Machine-learning estimates, not calculations

Q: What does surrogate HSE06 give for chromium in an interstitial position adjacent to a silicon-for-aluminum substitution in α-aluminum oxide (remark: shallow levels aren't counted)?
A: The transition level (4+/3+) below E_c is 6.88 eV.